Rough figures, taken from calculations and perturbed at random

At the approximate r²SCAN level, interstitial W diffusion in tin dioxide [#136] (rutile, 3+ charge state, unpaired electrons: 1) (remark: r2SCAN's barrier changed by +0.36 eV from the smaller supercell to the larger, so it may not be converged in the cell's size; In r2SCAN, at the lowest form, a mostly filled level lies 0.40 eV above the host's conduction edge, so with that method's gap the defect may not hold this charge there) shows an E$_{mig}$ within the (0 0 1) plane of 1.82 eV.

According to approximate r²SCAN, interstitial As diffusion in hafnium silicate [#141] (zircon-type, 1- charge state) has a migration barrier height along [0 0 1] of 0.83 eV.

According to approximate r²SCAN, interstitial Si diffusion in YAG [#230] (garnet, 2+ charge state) (remark: 1 of the search's elastic bands or relaxations gave no result, which could hide a lower path; In r2SCAN a form with the displaced host atom further from the guest, or the host further rearranged, lies up to 0.4 eV below the lowest compact form) has a 3D migration barrier of 1.49 eV.

At the approximate r²SCAN level, interstitial Ge diffusion in carbon [#227] (diamond-cubic, neutral charge state, unpaired electrons: 2) (remark: If the spin changes on the way, to 0 unpaired electrons, the barrier in r2SCAN could be as low as 7.22 eV, or lower if opposite spins part; If the spin changes on the way, to 0 unpaired electrons, the barrier in HSE06 could be as low as 7.20 eV, or lower if opposite spins part) shows a 3D migration barrier of 7.74 eV.

According to approximate r²SCAN, interstitial Hf diffusion in gallium nitride [#186] (wurtzite, 2+ charge state) (remark: In r2SCAN a form with the displaced host atom further from the guest, or the host further rearranged, lies up to 0.1 eV below the lowest compact form) has an E$_{mig}$ within the (0 0 1) plane of 1.93 eV.

At the approximate HSE level, Li migration by the interstitial mechanism in Si2N2O [Cmc21] (orthorhombic, charge +1) shows a migration barrier height along [0 0 1] of 0.14 eV.

According to approximate r²SCAN, Cr migration by the interstitial mechanism in BN [P63/mmc] (hexagonal, charge 0) (remark: At the highest saddle the closed shell isn't the lowest electronic state; If the spin changes on the way, to 4 unpaired electrons, the barrier in r2SCAN could be as low as 0.35 eV; If the spin changes on the way, to 4 unpaired electrons, the barrier in HSE06 could be as low as 0.19 eV; If the spin changes on the way, to 2 unpaired electrons, the barrier in r2SCAN in the smaller cell could be as low as 1.31 eV) has an E$_{mig}$ within the (0 0 1) plane of 1.93 eV.

At the approximate r²SCAN level, interstitial Br diffusion in zinc sulfide [#216] (zinc-blende, 1+ charge state) shows a 3D migration barrier of 0.55 eV.

At the approximate r²SCAN level, Zn migration by the vacancy mechanism in TiC [Fm-3m] (rock-salt, on Ti's site, paired with a vacancy of Ti) (remark: The search reached its limit of time before it had tried every likely hop, so a lower path is likelier than usual; The C atoms round a vacancy of Ti can bond to each other in many ways, of which a search meets only some) shows a 3D migration barrier of 5.95 eV.

At the approximate r²SCAN level, interstitial Si diffusion in hafnium oxide [#14] (monoclinic, 4+ charge state) shows an E$_{mig}$ within the (1 0 0) plane of 2.36 eV.

According to approximate HSE, interstitial Co diffusion in calcium fluoride [#225] (fluorite-type, 2+ charge state, unpaired electrons: 3) (remark: By the program's test, r2SCAN's top is a crossing of two electronic states, and not a smooth saddle) has a 3D migration barrier of 2.64 eV.

According to approximate HSE, Mg migration by the interstitial mechanism in MoS2 [P63/mmc] (bulk 2H, charge +2) has an E$_{mig}$ within the (0 0 1) plane of 0.62 eV.